Surrogate-model predictions for materials that may not exist

When the In0.4375Al0.5625As/In0.0625Al0.1875Ga0.75As0.5P0.5 interface, (001) orientation, at the in-plane lattice constant of GaAs is calculated with ML-HSE06 + spin-orbit coupling (remark: this method failed a lab check), the conduction band offset (In0.0625Al0.1875Ga0.75As0.5P0.5 relative to In0.4375Al0.5625As) is 0.10 eV.

We ran ML-DFT (r2SCAN) on Zr3AuGa3 in C2/m and found that its E_f is -0.67 eV per atom.

When Nb3Te4(10-10) [P6_3/m]/La2O3(110) [Ia-3] is calculated with ML-r²SCAN+rVV10 (remark: this method failed a lab check), the ideal work of separation (W_sep) is 1.18 J/m^2.

We ran ML-DFT (PBEsol) on CuNiSe2 in R3m and found that its shear modulus of elasticity is 25.2 GPa.

When W–Zr metallic glass (82 at.% W and 18 at.% Zr) is calculated with ML-DFT (r2SCAN) (remark: a learned potential made the glass; the modulus is about 15% above a fully relaxed glass's), the elastic modulus (E) is 174 GPa.

When Nb(110)/Sr2TiO4(001) is calculated with ML-r²SCAN+rVV10 with HSE06 band edges, the electron injection barrier is -0.28 eV.

When Zn3BeSe4 in I-42m (absolute temperature 300 K) is calculated with ML-DFT (r2SCAN), the phonon thermal conductivity of the isotopically pure crystal is 15.9 W/m·K.

We ran ML-DFT (r2SCAN) on the (111) surface of Mn2CoSnC in C2/m and found that its surface energy is 1.35 J/m^2.

When CH3NH3AsO2·H2O in P2_1 is calculated with ML-r²SCAN+rVV10, the E_f is -0.71 eV per atom.

When the (100) surface of Y2SnS in I41/amd is calculated with ML-DFT (r2SCAN), the surface energy is 0.66 J/m^2.

We ran ML-r²SCAN+rVV10 on a (11-2)-oriented NaMnCl4 surface in C2/c (from the bulk band edges) and found that its ionization potential (IP) is 7.49 eV.

When Ba2CuAuN in P21/m is calculated with ML-hybrid DFT (HSE06), the predicted VBM–CBM gap is 0.00 eV.

When the HgCdTe2(001) [P-4m2] [zincblende (100)]/WSe2(0001) [P6_3/mmc] heterointerface, coincidence cell 2 is calculated with ML-r²SCAN+rVV10 with HSE06 band edges, the valence band offset (HgCdTe2 relative to WSe2) is 0.13 eV.

We ran ML-r²SCAN+rVV10 on ZnGeN2(010) [Pna2_1]/InGaO3(10-12) [P6_3/mmc] (remark: this method failed a lab check) and found that its ideal work of separation (W_sep) is 2.20 J/m^2.

When amorphous Bi62Ti26Ni12 oxide is calculated with ML-r²SCAN+rVV10 (remark: a learned potential made the glass), the elastic modulus (E) is 61 GPa.

When Nb2O5 in Pnn2 is calculated with ML-hybrid DFT (HSE06), the predicted VBM–CBM gap is 3.70 eV.

When Ru2Pt3Rh6Se18 in C2/m is calculated with ML-r²SCAN+rVV10, the plasma frequency is 1.34 eV.

When a (012)-oriented Ta3O4N surface in P2_1/m is calculated with ML-r²SCAN+rVV10, the E_vac − E_F is 4.07 eV.

We ran ML-DFT (r2SCAN) on Ba2Na4SbPH2 in Pm and found that its hole effective mass is 0.85 mₑ.

When the (001) surface of Zn5Ga in Cmmm is calculated with ML-DFT (r2SCAN), the surface energy is 0.64 J/m^2.

When TlMnF4 in C2/c is calculated with ML-r²SCAN+U, with HSE06's ε∞, the total (electronic + ionic) dielectric constant is 14.4.

We ran ML-r²SCAN+rVV10 on C9H10NaNO3 in P2_1 and found that its electron band mass is 5.8 mₑ.

When a-LaZrON (20.1 at.% La, 17.1 at.% Zr, 59.7 at.% O and 3.1 at.% N) is calculated with ML-r²SCAN+rVV10 (remark: a learned potential made the glass), the mass per unit volume is 5.88 g/cm³.

When a (100)-oriented RbPb2BiSe4 surface in P4/mmm is calculated with ML-r²SCAN+rVV10, the surface energy is 0.33 J/m^2.